Estimates for ideal, clean interfaces

ScPd3(110) [Pm-3m]/IrO2(100) [P42/mnm] junction
functional: ML-estimated r²SCAN+rVV10
work of separation: 3.39 J/m²

Ti5Si3(0001) [P63/mcm]/Dy(10-11) [P63/mmc] junction
functional: ML-estimated r²SCAN+rVV10
work of separation: 2.85 J/m²

Cu2ZnSnSe4(001) [I-4]/CaHBr(001) [P4/nmm] junction
functional: ML-estimated r²SCAN+rVV10
work of separation: 0.34 J/m²

CuInS2(101) [I-42d]/MgAl2Se4(0001) [R-3m] junction
functional: ML-estimated r²SCAN+rVV10
work of separation: 0.21 J/m²

Nb3Ge(110) [Pm-3n]/Ge(110) [Fd-3m] junction
functional: ML-estimated r²SCAN+rVV10
remark: this method failed a lab check: work of separation
work of separation: 3.75 J/m²

CaSb2O6(10-12) [P-31m]/SrTe(100) [Fm-3m] junction
functional: ML-estimated r²SCAN+rVV10
work of separation: 0.78 J/m²

P-3m1 Pr2O2Se(01-11) on Pnma Sb2S3(101)
functional: ML-estimated r²SCAN+rVV10
work of separation: 0.61 J/m²

Pd3S(110) [Cmcm]/W2C(101) [Pbcn] junction
functional: ML-estimated r²SCAN+rVV10
work of separation: 4.02 J/m²

Cu3Ge(001) [Pmmn]/Ru(10-11) [P63/mmc] junction
functional: ML-estimated r²SCAN+rVV10
work of separation: 3.68 J/m²

Fd-3m MgRh2O4(110) on F-43m AlSb(110)
functional: ML-estimated r²SCAN+rVV10
work of separation: 2.83 J/m²

CrGeTe3(0001) [R-3]/Rb2SnCl6(111) [Fm-3m] junction
functional: ML-estimated r²SCAN+rVV10
work of separation: 0.25 J/m²

NbN(10-10) [P-6m2]/MgAu(111) [Pm-3m] junction
functional: ML-estimated r²SCAN+rVV10
work of separation: 1.68 J/m²